According to ML-HSE, the (112) surface of Ca3ZnO4 (P4/mmm) (from the bulk band edges) has a VBM depth below vacuum of 4.83 eV.
At the ML-HSE level, a (31-42) slab of rhombohedral Ni6BiCo(BO3)6 (R-3, #148) (from the bulk band edges) shows a VBM depth below vacuum of 7.18 eV.
According to ML-HSE, a (001) slab of orthorhombic CdSnAsP (I212121, #24) (from the bulk band edges) has a VBM depth below vacuum of 5.29 eV.
According to ML-HSE, a (001) slab of tetragonal GaSb8Au7Se4S28 (I-4m2, #119) (from the bulk band edges) has a VBM depth below vacuum of 6.08 eV.
According to ML-r²SCAN, a (131) slab of monoclinic Ag2Cr2GeS6 (C2/m, #12) (from the bulk band edges) has a VBM depth below vacuum of 6.00 eV.
At the ML-r2SCAN+U level, a (01-12) slab of rhombohedral BaNi2(NbO4)2 (R-3, #148) (from the bulk band edges) shows a VBM depth below vacuum of 6.57 eV.
At the ML-HSE level, a (113) slab of orthorhombic Hg5Te3Se2S15 (Fddd, #70) (from the bulk band edges) shows a VBM depth below vacuum of 6.15 eV.
According to ML-HSE, a (10-12) slab of trigonal CsSnIO6 (P312, #149) (from the bulk band edges) has a VBM depth below vacuum of 8.49 eV.
According to ML-r2SCAN+rVV10, a (101) slab of orthorhombic GeTe2 (Fdd2, #43) (from the bulk band edges) has a VBM depth below vacuum of 5.31 eV.
At the ML-r²SCAN level, a (10-11) slab of trigonal BaMg2N2 (P-3m1, #164) (from the bulk band edges) shows a VBM depth below vacuum of 2.48 eV.
At the ML-HSE level, a (0001) slab of hexagonal Ba3MgRu2O9 (P63/mmc, #194) (from the bulk band edges) shows a VBM depth below vacuum of 4.85 eV.
At the ML-r2SCAN+U level, a (100) slab of tetragonal CrSiSbO6 (P42nm, #102) (from the bulk band edges) shows a VBM depth below vacuum of 8.12 eV.
According to ML-HSE, the (100) surface of AlCuHfS3 (P-1) (from the bulk band edges) has a VBM depth below vacuum of 5.46 eV.
According to ML-HSE, a (001) slab of orthorhombic YCrO3 (from the bulk band edges) has a VBM depth below vacuum of 5.91 eV.
According to ML-r²SCAN, a (100) slab of orthorhombic Ca2GeS4 (Ama2, #40) (from the bulk band edges) has a VBM depth below vacuum of 5.55 eV.
According to ML-r²SCAN, a (110) slab of monoclinic LuNbO4 (C2/c, #15) (from the bulk band edges) has a VBM depth below vacuum of 5.86 eV.